Au (111) on LiF (001) by ML-r²SCAN+rVV10 with HSE06 band edges → electron barrier 6.63 eV
tetragonal PrSF (001)/tetragonal BaMoO4 (001) stack by ML-r²SCAN+rVV10 with HSE06 band edges (remark: 4f levels left out) → valence offset (film less substrate) 2.27 eV